Estimates, from a fitted model

Columns: ML-estimated formation enthalpy [eV/atom]; ML-estimated characteristic Debye temperature [kelvin]; ML-estimated volume per atom [Å³]
Rb<sub>4</sub>AgBS<sub>4</sub> = -1.1, 160, 29.4
H<sub>4</sub>Pd = 0.10, 300, 7.42
holmium antimonide (Ho<sub>5</sub>Sb<sub>3</sub>) = -1.1, 220, 26.9
Sm2CoO4 = -3.0, 390, 12.95
HReO<sub>4</sub> = -1.4, 220, 13.43
Tl2NaSbCl6 = -1.2, 150, 29.2
TlPt<sub>2</sub> intermetallic [Fd-3m] = -0.14, 190, 17.55
sodium tin iridium oxide (Na<sub>4</sub>SnIrO<sub>6</sub>) = -1.7, 370, 11.76
Na3MoN3 [Cc] = -0.47, 380, 15.28
NBa = -0.64, 190, 25.2
Ho<sub>3</sub>C<sub>3</sub>O<sub>10</sub>F = -2.8, 450, 11.31
Te0.92W0.08O2 = -1.2, 250, 14.59
Er4Pt3 = -1.1, 190, 22.1
thallium sulfide (Tl<sub>2</sub>S<sub>3</sub>) = -0.24, 140, 25.8
CsMnSi<sub>2</sub>O<sub>8</sub> = -2.2, 310, 15.84
La(HSe)<sub>3</sub> = -0.9, 200, 19.80
iridium arsenide (IrAs) = -0.33, 290, 15.71
RbF<sub>0.9</sub>Cl<sub>0.1</sub> = -2.8, 220, 24.5
Ta5Sn3 = -0.16, 250, 19.19
CoMnO2 [R-3m] = -1.7, 470, 10.53
rubidium sodium magnesium fluoride (Rb<sub>3</sub>NaMg<sub>2</sub>F<sub>8</sub>) = -3.4, 380, 14.95
copper arsenide (CuAs) = -0.02, 260, 16.40
TiNi2Si = -0.66, 370, 12.09
Nb5Al3 = -0.30, 420, 17.01